{"formula": "Ti₃Zn/ZrO₂ interface", "xc": "ML-r2SCAN meta-GGA", "remark": "a learned potential made the glass", "unrelaxed work of separation [J/m²]": 4.0}
{"formula": "Ru₃V/ZrO₂ interface", "xc": "ML-r2SCAN meta-GGA", "remark": "a learned potential made the glass", "unrelaxed work of separation [J/m²]": 2.5}
{"formula": "AlPd/Al₂O₃ interface", "xc": "ML-r2SCAN meta-GGA", "remark": "a learned potential made the glass", "unrelaxed work of separation [J/m²]": 1.4}
{"formula": "AlIn/HfO₂ interface", "xc": "ML-r2SCAN meta-GGA", "remark": "a learned potential made the glass", "unrelaxed work of separation [J/m²]": 1.4}
{"formula": "Cu₃Mo/HfO₂ interface", "xc": "ML-r2SCAN meta-GGA", "remark": "a learned potential made the glass", "unrelaxed work of separation [J/m²]": 1.4}
{"formula": "Ga3Pt on amorphous ZrO2", "xc": "ML-r2SCAN meta-GGA", "remark": "a learned potential made the glass", "unrelaxed work of separation [J/m²]": 0.9}
{"formula": "Ir3Ni on amorphous HfSiO4", "xc": "ML-r2SCAN meta-GGA", "remark": "a learned potential made the glass", "unrelaxed work of separation [J/m²]": 1.0}
{"formula": "Ba₃Ir/HfO₂ interface", "xc": "ML-r2SCAN meta-GGA", "remark": "a learned potential made the glass", "unrelaxed work of separation [J/m²]": 2.2}
{"formula": "Re₃Ru/Al₂O₃ interface, with 2 O/nm² at the interface", "xc": "ML-r2SCAN meta-GGA", "remark": "a learned potential made the glass", "unrelaxed work of separation [J/m²]": 1.8}
{"formula": "crystalline Hf3FeN4 on amorphous ZrO2 with 7 O/nm² between them", "xc": "ML-r2SCAN meta-GGA", "remark": "a learned potential made the glass", "unrelaxed work of separation [J/m²]": 5.1}
{"formula": "ZnSi/ZrO₂ interface", "xc": "ML-r2SCAN meta-GGA", "remark": "a learned potential made the glass", "unrelaxed work of separation [J/m²]": 1.4}
{"formula": "largely disordered AgOs/ZrO₂ interface, with 7 O/nm² at the interface", "xc": "ML-r2SCAN meta-GGA", "remark": "a learned potential made the glass", "unrelaxed work of separation [J/m²]": 2.4}
{"formula": "BeNb/HfO₂ interface", "xc": "ML-r2SCAN meta-GGA", "remark": "a learned potential made the glass", "unrelaxed work of separation [J/m²]": 3.1}
{"formula": "largely disordered NiPb/ZrO₂ interface", "xc": "ML-r2SCAN meta-GGA", "remark": "a learned potential made the glass", "unrelaxed work of separation [J/m²]": 0.3}
{"formula": "crystalline Nb₃Pt/HfO₂ interface", "xc": "ML-r2SCAN meta-GGA", "remark": "a learned potential made the glass", "unrelaxed work of separation [J/m²]": 3.3}
{"formula": "crystalline MoWC₂/ZrO₂ interface", "xc": "ML-r2SCAN meta-GGA", "remark": "a learned potential made the glass", "unrelaxed work of separation [J/m²]": 1.5}
{"formula": "SbSr/HfO₂ interface", "xc": "ML-r2SCAN meta-GGA", "remark": "a learned potential made the glass", "unrelaxed work of separation [J/m²]": 1.9}
{"formula": "Zr3Nb on amorphous ZrO2", "xc": "ML-r2SCAN meta-GGA", "remark": "a learned potential made the glass", "unrelaxed work of separation [J/m²]": 4.1}
{"formula": "Hf₃V/Al₂O₃ interface", "xc": "ML-r2SCAN meta-GGA", "remark": "a learned potential made the glass", "unrelaxed work of separation [J/m²]": 4.1}
{"formula": "crystalline MoScN2 on amorphous ZrO2", "xc": "ML-r2SCAN meta-GGA", "remark": "a learned potential made the glass", "unrelaxed work of separation [J/m²]": 2.2}
{"formula": "crystalline Ru3TiC4 on amorphous HfSiO4", "xc": "ML-r2SCAN meta-GGA", "remark": "a learned potential made the glass", "unrelaxed work of separation [J/m²]": 1.0}
{"formula": "largely disordered OsHf on amorphous HfO2", "xc": "ML-r2SCAN meta-GGA", "remark": "a learned potential made the glass", "unrelaxed work of separation [J/m²]": 4.3}
{"formula": "Lu₃Zn/HfO₂ interface", "xc": "ML-r2SCAN meta-GGA", "remark": "a learned potential made the glass", "unrelaxed work of separation [J/m²]": 4.0}
{"formula": "largely disordered MoCa/HfO₂ interface", "xc": "ML-r2SCAN meta-GGA", "remark": "a learned potential made the glass", "unrelaxed work of separation [J/m²]": 3.4}
{"formula": "crystalline Ti₃HfN₄/ZrO₂ interface, with 7 O/nm² at the interface", "xc": "ML-r2SCAN meta-GGA", "remark": "a learned potential made the glass", "unrelaxed work of separation [J/m²]": 4.9}
{"formula": "Tl3Ni on amorphous SiO2", "xc": "ML-r2SCAN meta-GGA", "remark": "a learned potential made the glass", "unrelaxed work of separation [J/m²]": 0.1}
{"formula": "crystalline Au₃Cu/HfSiO₄ interface, with 4.5 O/nm² at the interface", "xc": "ML-r2SCAN meta-GGA", "remark": "a learned potential made the glass", "unrelaxed work of separation [J/m²]": 1.6}
{"formula": "ScSr on amorphous ZrO2", "xc": "ML-r2SCAN meta-GGA", "remark": "a learned potential made the glass", "unrelaxed work of separation [J/m²]": 3.7}
{"formula": "SrRh/ZrO₂ interface, with 4.5 O/nm² at the interface", "xc": "ML-r2SCAN meta-GGA", "remark": "a learned potential made the glass", "unrelaxed work of separation [J/m²]": 3.0}
{"formula": "largely disordered Ni₃Hf/Al₂O₃ interface, with 7 O/nm² at the interface", "xc": "ML-r2SCAN meta-GGA", "remark": "a learned potential made the glass", "unrelaxed work of separation [J/m²]": 3.1}
{"formula": "Pb₃Al/ZrO₂ interface", "xc": "ML-r2SCAN meta-GGA", "remark": "a learned potential made the glass", "unrelaxed work of separation [J/m²]": 0.8}
{"formula": "crystalline RuTa/HfO₂ interface, with 4.5 O/nm² at the interface", "xc": "ML-r2SCAN meta-GGA", "remark": "a learned potential made the glass", "unrelaxed work of separation [J/m²]": 3.2}